| Formula | Symmetry | Case | Theory | Remark | Result |
|---|---|---|---|---|---|
| Pb(111) in contact with C-terminated MoC(0001) | - | - | ML-r2SCAN+rVV10 | this method failed a lab check | work of separation 2.30 J m-2 |
| AgCdInS$_3$ | Cc | Ag vacancy defect | ML-r2SCAN with HSE06 band edges | further charges may be stable | trap level E$_t$ − E$_v$ (0/−) 0.11 eV |
| RbPt2S3 | R-3m | interstitial H, in the growth that favours it most | ML-r2SCAN with HSE06 band edges | further charges may be stable | defect formation energy with E$_F$ halfway between the VBM and CBM 1.52 eV |
| Ruddlesden-Popper Ba$_2$ZrS$_4$(001)/orthorhombic HfSi(210) interface | - | - | ML-r2SCAN+rVV10 | this method failed a lab check | work of separation 0.98 J m-2 |